Formula & Space group & Functional & Elastic constant (C44) [GPa] \\
\hline
rhombohedral (NO)(AsF$_{6}$) (nitrosyl hexafluoroarsenate) & R3 & ML-r2SCAN+rVV10 & 10.3 \\
orthorhombic Bi$_{2}$ZnAs$_{2}$O$_{7}$ & Pba2 & ML-r2SCAN & 22.3 \\
Rh2CrAl & Fm-3m & ML-r2SCAN & 121.8 \\
tetragonal Zr$_{4}$CuAu & P4/mmm & ML-r2SCAN & 66.8 \\
Y2Zn3InAl4 & P-4m2 & ML-r2SCAN & 51.9 \\
orthorhombic ordered Hg$_{0.5}$Zn$_{0.5}$S & Pmn2$_{1}$ & ML-r2SCAN+rVV10 and r2SCAN & 21.5 \\
orthorhombic InHgZnGe & Cmm2 & ML-r2SCAN & 13.5 \\
GePdCuIr & Pmmm & ML-r2SCAN & 87.7 \\
rhombohedral La$_{16}$Mg$_{9}$Al$_{4}$S$_{3}$ & R$\bar{3}$m & ML-r2SCAN+rVV10 & 23.1 \\
monoclinic GdSn$_{2}$TaV$_{8}$O$_{28}$ & Pc & ML-r2SCAN & 30.1 \\
Na4FeSbO6 & P21 & ML-r2SCAN+U & 46.4 \\
orthorhombic ordered Ga$_{0.2}$Al$_{0.8}$Sb & Imm2 & ML-r2SCAN+rVV10 & 37.6 \\